# Approximate values from a learned model for known or invented materials

Calculations on β-In0.25Ga1.75O3/β-Al0.75In0.5Ga0.75O3 on β-Ga2O3(001) with an ML model of a dielectric-dependent hybrid with spin–orbit coupling (remark: this method failed a lab check) yield an electron barrier from the first layer into the second of 0.21 eV.